{"formula": "amorphous Co–La–B (54 at.% Co, 12 at.% La and 34 at.% B)", "xc": "ML-r2SCAN", "remark": "a learned potential made the glass", "formation energy [eV/atom]": -0.08}
{"formula": "amorphous Ga55Sn45 oxide", "xc": "ML-r2SCAN+rVV10", "remark": "a learned potential made the glass", "formation energy [eV/atom]": -1.87}